| compound | space group | theory | interband ε2 (0.75 eV) |
|---|---|---|---|
| Al3Au5Be2Ca18 | #65 | ML-r2SCAN meta-GGA | 43.3 |
| Al2CIr4 | #141 | ML-r2SCAN meta-GGA | 26.5 |
| SrAg2Si4 | C2 | ML-r2SCAN meta-GGA | 13.4 |
| Na3Zn4F12 | Im-3 | ML-r2SCAN meta-GGA | 0.467 |
| Ca3Mg7Rh4 | #12 | ML-r2SCAN meta-GGA | 55 |
| Pd8Ni2Bi | C2/m | ML-r2SCAN meta-GGA | 72 |
| MgRuSc3Sn | #160 | ML-r2SCAN meta-GGA | 37.3 |
| Ga3InRh | #65 | ML-r2SCAN meta-GGA | 46.8 |